* amorphous SiO2/HfO2 interface modified by an oxide layer of 75 at.% Gd and 25 at.% Ti on a cation basis: ML-r²SCAN (remark: a learned potential made the glass; this method failed a lab check; the HfO2 is largely crystalline) ΔVt -0.322 V
* amorphous SiO2/HfO2 interface modified by an oxide layer of 75 at.% Sm and 25 at.% Ra on a cation basis: ML-r²SCAN (remark: a learned potential made the glass; this method failed a lab check; the HfO2 is largely crystalline) ΔVt -0.700 V